Machine-learning estimates, not calculations

crystal, case, method, binding energy in the neutral charge state [eV]
monoclinic HfO2, Ni atom at an interstitial site beside Al on the Hf site, estimated HSE06, 3.66